Estimates, from a fitted model

Columns: ML-estimated a lattice parameter [Å]; ML-estimated Young's modulus [gigapascals]; ML-estimated thermal conductivity κ [W/(m K)]; ML-estimated melting point [K]
cubic Y2Pd3B (P4_332): 7.32 121 16.4 1511
rhombohedral NaSmTe2 (R-3m): 4.469 44.7 1.63 1528
trigonal DySiI (P-3m1): 4.070 44.1 13.5 1341
tetragonal LaZrSb (I4/mmm): 4.367 89 7.8 2136
tetragonal Sr2MgWO5.85F0.15 (I4/m): 5.558 181 3.20 2251
tetragonal SrLa1.6Nd0.4Ta2N6 (I4/mmm): 3.962 216 2.35 2017
Pd0.8Rh0.2 (Fm-3m): 3.837 165 61 1687
cubic Mn2.6Cu0.4NiN0.87 (Pm-3m): 3.703 205 11.2 1366